Approximate values from a learned model for possibly hypothetical materials (not first-principles results)

Task: estimate the ML-r2SCAN+rVV10 result for MgSnAsN (I212121).
Answer: mean κ_lat at 300 K with no phonon–isotope scattering (r2SCAN phonon BTE) 17.1 W/(m K)

Q: What does ML-DFT-r2SCAN give for SrCa2Zn2 (Cmmm)?
A: The rigidity modulus is 12.1 GPa.

Q: What does ML-r2SCAN+rVV10 give for Nb₄MoSe₉S (R3m)?
A: The estimated E_gap is 0.00 eV.

Task: estimate the ML-r2SCAN+rVV10, quasi-harmonic to first order result for Mg₃CdO₄ (P4̄m2).
Answer: average linear CTE at 300 K (r2SCAN) 4.0 ppm/°C